Neural-network predictions (not first-principles results)

- Ag2GeTeS2 [Imm2]: ML-r2SCAN static dielectric constant κ 12.4
- Gd2Ni7 [R-3m], (10-11) facet: ML-r2SCAN adsorption energy E_ads of S at the r2SCAN level -3.16 eV